Surrogate-model predictions

tetragonal V8N (100)/bcc Nb (100) interface / ML-r²SCAN+rVV10 / work of separation 4.5 J/m²
B2 TiRe (110)/rhombohedral AgInO2 (01-12) interface / ML-r²SCAN+rVV10 (remark: this method failed a lab check: work of separation) / work of separation 2.9 J/m²
tetragonal BaHI (001)/trigonal Pr2O2S (0001) interface / ML-r²SCAN+rVV10 / work of separation 0.2 J/m²
cubic LaRh2 (110)/cubic LaSn3 (110) interface / ML-r²SCAN+rVV10 / work of separation 2.8 J/m²
Pm-3m HfRu(110) on I4/mmm In(101) / ML-r²SCAN+rVV10 / work of separation 2.7 J/m²
L10 NbIr (110)/α-Li3N (11-20) interface / ML-r²SCAN+rVV10 (remark: this method failed a lab check: work of separation) / work of separation 3.1 J/m²
orthorhombic Pd7Se4 (100)/tetragonal CoSn2 (101) interface / ML-r²SCAN+rVV10 / work of separation 2.1 J/m²
Fm-3m Li2S(110) on Pnnm OsAs2(010) / ML-r²SCAN+rVV10 / work of separation 1.1 J/m²